# Surrogate-model predictions (not simulated directly)

| formula | theory | remark | Ec − EF at the interface [eV] |
|---|---|---|---|
| hexagonal thallium indium disulfide (10-12) covered by hexagonal hafnium(0001) | ML-r²SCAN+rVV10 with HSE06 band edges | this method failed a lab check | -0.15 |
| tetragonal cadmium diarsenide (100) covered by tetragonal Hf3Ge(110), lattice match 2 | ML-r²SCAN+rVV10 with HSE06 band edges | this method failed a lab check | 0.16 |
| hexagonal aluminum nitride (11-20) covered by cubic trivanadium silicide (110) | ML-r²SCAN+rVV10 with HSE06 band edges | this method failed a lab check | 2.49 |
| Fm-3m Cu(100) on P-3m1 HfS2(0001) | ML-r²SCAN+rVV10 with HSE06 band edges | this method failed a lab check | 0.23 |
| P63/mmc V2AlC(0001) on Pnma CaH2(001) | ML-r²SCAN+rVV10 with HSE06 band edges | this method failed a lab check | 0.70 |
| orthorhombic calcium zirconate (010) covered by tetragonal zirconium trialuminide (001) | ML-r²SCAN+rVV10 with HSE06 band edges | this method failed a lab check | 1.43 |
| tetragonal InGaP2(100) [zincblende (110)] covered by hexagonal tantalum disulfide (0001) | ML-r²SCAN+rVV10 with HSE06 band edges | this method failed a lab check | 1.39 |
| cubic titanium nickel tin (110) covered by cubic LaNi2(110), lattice match 2 | ML-r²SCAN+rVV10 with HSE06 band edges | this method failed a lab check | 0.15 |
| monoclinic strontium metaniobate (011) covered by cubic vanadium(100) | ML-r²SCAN+rVV10 with HSE06 band edges | this method failed a lab check | 0.43 |
| C2/m CuAl(11-2) on R-3m B6As(10-11) | ML-r²SCAN+rVV10 with HSE06 band edges | this method failed a lab check | 1.55 |
| tetragonal Ba2ZrS4(001) covered by cubic Mo3Ge(110) | ML-r²SCAN+rVV10 with HSE06 band edges | this method failed a lab check | -0.86 |
| Fm-3m Cu(110) on P63/mmc MgMoN2(0001) | ML-r²SCAN+rVV10 with HSE06 band edges | this method failed a lab check | 1.54 |
| P63/mmc Ru(10-10) on Pm-3m KZnF3(100) | ML-r²SCAN+rVV10 with HSE06 band edges | this method failed a lab check | 2.80 |
| orthorhombic barium iodide (001) covered by orthorhombic dicobalt silicide (101) | ML-r²SCAN+rVV10 with HSE06 band edges | this method failed a lab check | 1.37 |
| I4/mmm WSi2(001) on Pca21 PtGeSe(010) | ML-r²SCAN+rVV10 with HSE06 band edges | this method failed a lab check | 0.20 |
| Fm-3m LaTe(100) on Cc BiScO3(010) | ML-r²SCAN+rVV10 with HSE06 band edges | this method failed a lab check | 0.26 |
| hexagonal chromium disilicide (10-10) covered by cubic erbium arsenide (100) | ML-r²SCAN+rVV10 with HSE06 band edges | this method failed a lab check; 4f levels left out | 1.13 |
| P63/mmc Tc(10-11) on I4/mmm Sr4P2O(110) | ML-r²SCAN+rVV10 with HSE06 band edges | this method failed a lab check | 0.40 |
| tetragonal magnesium silicon arsenide (101) covered by tetragonal Hf5Te4(110) | ML-r²SCAN+rVV10 with HSE06 band edges | this method failed a lab check | 0.80 |
| monoclinic calcium dialuminate (11-1) covered by hexagonal osmium(0001) | ML-r²SCAN+rVV10 with HSE06 band edges | this method failed a lab check | 2.61 |
| P4/nmm HfSiS(001) on Fm-3m PbSe(110) | ML-r²SCAN+rVV10 with HSE06 band edges | this method failed a lab check | 0.01 |
| orthorhombic SrCaSi(100) covered by rhombohedral trinickel diselenide (11-20) | ML-r²SCAN+rVV10 with HSE06 band edges | this method failed a lab check | 0.58 |
| cubic potassium hydride (100) covered by tetragonal Ti5Si4(100) | ML-r²SCAN+rVV10 with HSE06 band edges | this method failed a lab check | 0.99 |
| Pa-3 PdSb2(100) on P3121 AlAsO4(01-12) | ML-r²SCAN+rVV10 with HSE06 band edges | this method failed a lab check | 2.04 |